Within ML-r2SCAN+rVV10, two-layer Ni₂CrS₂ (remark: this method failed a lab check) is found to have a work of separation W_sep of 0.421 J m-2. monoclinic Ca₄HoO(BO₃)₃ (Cm) (evaluated at temperature T = 300 K) was studied in ML-DFT (r2SCAN), where its κL (isotopically pure) equals 1.53 W/m·K. Within ML-r2SCAN with HSE06 band edges, Au3Cu on AlGaN2(0001) (remark: this method failed a lab check) is found to have an electron Schottky barrier of 1.67 eV. Within ML-hybrid DFT (HSE06), an oxygen vacancy (V_O) in rhombohedral ScAl₃O₆ (R-3) (remark: further charges may be stable) is found to have a trap level Et − Ev (0/+) of 4.19 eV. orthorhombic La₂Au₅Al₃ (Ibam) was studied in ML-DFT (r2SCAN), where its estimated bandgap energy equals 0.00 eV. orthorhombic Nb₂GaGeMo₄S₁₃ (Pnnn) was studied in ML-G0W0 with spin-orbit coupling, where its estimated bandgap energy equals 1.00 eV. Within ML-DFT (r2SCAN), cubic VTcTe (F-43m) is found to have an estimated bandgap energy of 0.04 eV. Within ML-DFT (r2SCAN), monoclinic LiInGe₂N₄ (Pc) is found to have a directionally averaged lattice thermal conductivity κl at 300 K for a monoisotopic composition (Peierls–Boltzmann equation, r2SCAN) of 41 W/m·K. Within ML-r2SCAN+rVV10, monoclinic KBiTiO₄ (P2/c) is found to have an electron effective mass m* of 1.38 m0. triclinic BaAg₂SnTe₃S(110) (P1) was studied in ML-r2SCAN+rVV10, where its surface energy γ equals 0.41 J m-2. B1 cadmium(II) selenide was studied in ML-HSEsol (remark: without LO-TO splitting), where its maximum zone-center phonon frequency (no LO-TO splitting) equals 110 cm-1. Within ML-hybrid DFT (HSE06), orthorhombic Rb₃Ba₂Se₄ (Pnma) is found to have an estimated bandgap energy of 1.50 eV. Within ML-HSE06 + SOC, Si0.75Ge0.25/In0.25Ga0.75As on Si0.5Ge0.5(001) (remark: this method failed a lab check) is found to have a VBO (Si₀.₇₅Ge₀.₂₅ − In₀.₂₅Ga₀.₇₅As) of -0.24 eV. Within ML-r2SCAN+rVV10, Ga4Ni2Te3As4Se4 (P-1) is found to have a rigidity modulus of 20.7 GPa. Within ML-DFT (r2SCAN), Ta4Co3Si2Mo2As2 (I4/mmm) is found to have an ωp of 2.82 eV. trigonal La₅Y₁₅Co₄Ni₁₂(10-13) (P3m1) was studied in ML-RPBE, where its RPBE adsorption energy of H equals -0.80 eV. the interface between CuZn (110) and lithium chloride (001) was studied in ML-r2SCAN+rVV10 (remark: this method failed a lab check), where its W_sep equals 0.28 J m-2. orthorhombic Yb₂Ta₃Fe₃Ni₃B₄Ru₉ (Pmm2) was studied in ML-DFT (r2SCAN), where its bulk modulus B0 equals 230 GPa. B₀.₅₆Si₀.₃₃Al₀.₀₈Zn₀.₀₃O₁.₆₅ glass was studied in ML-r2SCAN+rVV10 (remark: a learned potential made the glass), where its formation energy equals -2.71 eV atom⁻¹. Ge₀.₅₃₁₂₅Si₀.₄₆₈₇₅/Ge₀.₂₅Si₀.₇₅, (001) orientation, at the in-plane lattice constant of Si₀.₁₂₅Ge₀.₈₇₅ was studied in ML-HSE06 + SOC (remark: this method failed a lab check), where its CBO (Si₀.₇₅Ge₀.₂₅ − Si₀.₄₆₈₇₅Ge₀.₅₃₁₂₅) equals -0.27 eV. Within ML-DFT (r2SCAN), Cs and La on each other's sites in CsLaO2 (P63/mmc) (charge: 0) is found to have an energy cost of swapping two nearby atoms of 2.40 eV. Si₀.₆₆Al₀.₂₃P₀.₁₁O₁.₉₄ glass was studied in ML-r2SCAN+rVV10 (remark: a learned potential made the glass), where its modulus of elasticity equals 70 GPa. KMgVO4 (Pnma) was studied in ML-DFT (r2SCAN) (remark: without LO-TO splitting), where its maximum zone-center phonon frequency (no LO-TO splitting) equals 956 cm-1. Within ML-r2SCAN+rVV10, Pb9Se5O4 (Pnma) is found to have a bulk modulus B0 of 32.7 GPa.